## Ag2Ba3Se2F4 (001) surface (P-1, triclinic)
ML-DFT (r2SCAN) results
ionization energy: 4.61 eV

## NaNiO2 (sodium nickel oxide) (C2/m, monoclinic), (001) surface plane
ML-DFT (r2SCAN) results
ionization energy: 1.79 eV

## LiSbSiO5 (111) surface (C2/c, monoclinic)
ML-DFT (r2SCAN) results
ionization energy: 6.55 eV

## cubic potassium aluminate (111) surface
ML-DFT (r2SCAN) results
ionization energy: 3.54 eV